At the ML-r2SCAN level, amorphous SiO2/HfO2 with an oxide layer of 75% Lu and 25% Yb (remark: a learned potential made the glass; this method failed a lab check; the HfO2 is largely crystalline) shows a shift in threshold voltage of -0.256 V.

According to ML-r2SCAN, the (20-25) surface of SrNiAl4Si2 (space group R-3m) has a surface energy per unit area of 1.07 J m⁻².

At the ML-r2SCAN level, YbCu2 (space group P63/mmc) shows a Drude plasma energy ħΩ_p of 3.48 eV.

According to ML-r2SCAN, Cu$_5$GeSc$_6$ (space group Immm, #71) has a bulk elastic modulus of 96 GPa.

According to ML-r2SCAN, Zn in dilute solid solution in Sn (space group P6$_3$/mmc, #194) has a heat of solution with respect to the pure elemental solute of 0.56 eV.

At the ML-r2SCAN level, Cr$_3$Si$_3$V$_2$ (space group Ibam, #72) shows a ΔH$_f$ of -0.36 eV/atom.

At the ML-r2SCAN+rVV10 with HSE06 band edges level, monolayer InSe on NbC(100) (remark: this method failed a lab check) shows a barrier height Φ$_{Bn}$ of -0.02 eV.

According to ML-r2SCAN, Al$_4$CoPt$_2$ (space group R$\bar{3}$m, #166) has a Drude plasma energy ħΩ_p of 4.29 eV.

According to ML-r2SCAN+rVV10, ZrCuSiSb (space group P4/nmm) has a shear modulus G of 72 GPa.

According to ML-r2SCAN+rVV10, Ca$_6$PbS$_4$Se$_2$Te (space group P2$_1$, #4) (remark: without LO-TO splitting) has a highest-frequency Γ mode without LO–TO splitting of 270 cm^-1.

According to ML-GW (G0W0@r2SCAN), ordered Si$_{3.5}$Ge$_{0.5}$N$_3$O$_3$ (space group P$\bar{1}$, #2) has an estimated bandgap of 6.00 eV.

At the ML-r2SCAN level, BBr$_2$O$_3$RbSr$_2$ (space group R32, #155) (remark: without LO-TO splitting) shows a highest-frequency Γ mode without LO–TO splitting of 1262 cm^-1.

At the ML-HSE06 level, As$_6$Ba$_7$Cu$_2$O$_{24}$Rb (space group I$\bar{4}$2d, #122) shows an estimated bandgap of 3.69 eV.

According to ML-r2SCAN+rVV10, ordered Mg$_{2.5}$Cd$_{2.5}$As$_2$I$_4$ (space group C222, #21) has an estimated bandgap of 1.82 eV.

According to ML-r2SCAN+rVV10, amorphous Zn$_{0.63}$Si$_{0.21}$Sn$_{0.16}$O$_x$ (remark: a learned potential made the glass) has a volumetric mass density of 5.03 g/cm³.

According to ML-r2SCAN, amorphous Ge$_{0.77}$Zn$_{0.1}$Si$_{0.1}$Nb$_{0.03}$O$_x$ (remark: a learned potential made the glass) has a static dielectric constant ε$_0$ of 6.38.